Estimates, from a fitted model

For each compound: ML-estimated effective mass [free electron masses]; ML-estimated incompressibility [GPa]; ML-estimated Debye temperature [K]; ML-estimated shear modulus [GPa]
EuB$_7$IO$_{14}$ | 24.8, 61, 432, 36.2
Al$_{0.92}$Fe$_{0.08}$Cl$_3$ | 19.6, 14.4, 219, 8.7
V$_4$SnO$_8$ | 4.67, 185, 534, 74
cupric iodide | 1.37, 17.6, 134, 8.8
MgMnTe2 | 1.25, 35.9, 179, 12.8
ZnY2S4 | 0.433, 72, 312, 28.4
rhombohedral YTm$_3$O$_6$ (R$\bar{3}$, rhombohedral) | 0.50, 151, 407, 70
Sn$_{0.02}$Pb$_{0.98}$Se | 0.0489, 52, 167, 26.3
BiCu$_2$BaS$_5$ | 0.55, 46.1, 236, 22.6
rhombohedral Cu$_3$GaLaO$_6$ (R$\bar{3}$m, rhombohedral) | 1.50, 128, 398, 52
Tl3AsO3 | 0.453, 25.5, 139, 8.8
Hg$_3$InCrTe$_6$ | 0.129, 33.0, 139, 14.3
CaN2F5 | 6.9, 17.5, 239, 8.7
Tl$_3$PS$_3$ | 0.441, 21.0, 121, 6.3